Surrogate-model predictions

Compound, Functional, Remark, Work of separation (WoS) [J/m²]
tetragonal PdHg(110)/antiperovskite K₃OI(110) junction, estimated r²SCAN+rVV10, this method failed a lab check: work of separation, 0.4
tetragonal Ga₂AsP(001) [zincblende (100)]/orthorhombic LaScO₃(001) junction, estimated r²SCAN+rVV10, -, 1.2
hexagonal Tc(101̄0)/tetragonal TiH₂(101) junction, estimated r²SCAN+rVV10, -, 3.6
rhombohedral RbLaSe₂(0001)/monoclinic Ba₂Bi₂O₅(100) junction, estimated r²SCAN+rVV10, -, 0.4
α-Ti₃AlC₂(0001)/cubic YSb(100) junction, estimated r²SCAN+rVV10, -, 2.4
Pmn21 Te2SO7(010) on I-42m Cu2CdSnTe4(001), estimated r²SCAN+rVV10, -, 0.2
orthorhombic V₃B₄(001)/rhombohedral Ba₃As₂O₈(0001) junction, estimated r²SCAN+rVV10, this method failed a lab check: work of separation, 0.6
L21 Co₂FeAl(100)/B2 TiTc(110) junction, estimated r²SCAN+rVV10, -, 4.6